Machine-learning estimates for possibly hypothetical materials.

* amorphous SiO2/HfO2 with a mixed-oxide dipole layer (75% La, 25% Ce): ML-DFT (r2SCAN) (remark: a learned potential made the glass; this method failed a lab check; the HfO2 is largely crystalline) threshold shift -0.58 V
* Au in contact with SiGe (110): ML-DFT (r2SCAN) interface energy 0.5 J/m²